# Approximate values from a learned model

[ML-r2SCAN with HSE06 band edges] PdP₂ (space group P4₃2₁2), Ge_P center, under the most favorable growth conditions for the defect (remark: further charges may be stable): defect formation energy at mid-gap = 0.61 eV
[ML-r2SCAN with HSE06 band edges] Ba₄SnSiS₈ (space group Pmc2₁), Cl_S center, under the most favorable growth conditions for the defect (remark: further charges may be stable): defect formation energy at mid-gap = 0.84 eV
[an ML model of the study of a defect (r2SCAN, against HSE06's band edges)] Zn(N₃)₂ (space group C2), Fᵢ center (remark: further charges may be stable): defect formation energy (DFE) with E_F at the center of the band gap, under defect-favoring growth conditions = 0.87 eV
[ML-r2SCAN+rVV10 with HSE06 band edges] Cs₃NaCd₄CuTe₂As₃ (space group P-1), v_Cs center, under the most favorable growth conditions for the defect (remark: further charges may be stable): defect formation energy at mid-gap = 0.38 eV
[ML-r2SCAN with HSE06 band edges] AgGaGeS4 (space group I-4), Pr on Ag's site, in the growth that favours it most (remark: further charges may be stable): defect formation energy at mid-gap = 2.38 eV
[ML-r2SCAN+rVV10 with HSE06 band edges] BiInS₃ (space group Pnma), Hᵢ center, under the most favorable growth conditions for the defect (remark: further charges may be stable): defect formation energy at mid-gap = 0.61 eV
[ML-r2SCAN with HSE06 band edges] Ta2Pd3Se8 (space group Pbam), Ti on Ta's site, in the growth that favours it most (remark: further charges may be stable): defect formation energy at mid-gap = 0.41 eV
[ML-r2SCAN with HSE06 band edges] BeTe (space group P6₃mc), Feᵢ center, under the most favorable growth conditions for the defect (remark: further charges may be stable): defect formation energy at mid-gap = 3.12 eV